# Estimates from a network trained on simulations for real and hypothetical materials

crystal & space group & functional & surface energy γ [J/m²] \\
\hline
TiNb6MoC6(21-1) slab & P21/m & ML-r2SCAN meta-GGA & 2.09 \\
Zr4W4Re5(20-1) slab & C2/m & ML-DFT (PBEsol) & 3.21 \\